Machine-learning estimates, not calculations

monoclinic HfO2 (P21/c), complex of interstitial lithium and a lithium interstitial by ML-HSE06 => binding energy (positive if they attract) (between neutral defects) 0.76 eV